Machine-learning estimates for materials that may not exist (not calculations):

amorphous Si0.52B0.48O0.557N0.802 / ML-r2SCAN+rVV10 (remark: a learned potential made the glass) / formation energy -1.6 eV/atom
ordered In0.75Al0.25P (space group P-43m), Al hopping between interstitial positions, ion charge: 3, path: the easiest / ML-HSE06 on a learned potential's paths / migration barrier 1.6 eV